These calculated values have been blurred a little, so none is exact.

Property: segregation energy (from the interior of Si); system: substitutional Al on Ge or Si sites at the Si0.5Ge0.5/Si(111) interface (0.65×10¹⁴ per cm²) (remark: the alloy is an ordered stand-in); approximate r²SCAN value: -0.26 eV.
With approximate r²SCAN, the segregation energy (from the interior of GaN) for F_i at the Al0.25Ga0.75N/GaN(0001) heterointerface (2.85×10¹⁴ per cm²) is about -0.11 eV.
We report the approximate r²SCAN segregation energy (from the interior of InP) for a substitutional Ga impurity (Al or In site) at the In0.5Al0.5As/InP(001) interface (1.43×10¹⁴ per cm²) as -0.01 eV.
For the segregation energy (from the interior of GaN) of a substitutional B impurity (Al or Ga site) at the Al0.25Ga0.75N/GaN(0001) interface (2.85×10¹⁴ per cm²), approximate r²SCAN yields -0.07 eV.
The table lists the approximate HSE segregation energy (from the interior of GaN) for C in place of N at the interface of Al0.25Ga0.75N on GaN(0001) (2.85×10¹⁴ per cm²) as -0.1 eV.
For a system consisting of C_Ge or C_Si at the Ge/Si0.25Ge0.75(001) heterointerface (1.59×10¹⁴ per cm²) (remark: the alloy is an ordered stand-in), the approximate HSE segregation energy (from the interior of Ge) is about -0.10 eV.
Next is Al in place of Ga or In at the interface of In0.5Ga0.5As on InP(001) (1.43×10¹⁴ per cm²), where approximate HSE puts the segregation energy (from the interior of In0.5Ga0.5As) at about -0.18 eV.
The predicted segregation energy (from the interior of Si) for substitutional Al on Ge or Si sites at the Si0.75Ge0.25/Si(001) interface (1.69×10¹⁴ per cm²) (remark: the alloy is an ordered stand-in), using approximate r²SCAN, is -0.21 eV.
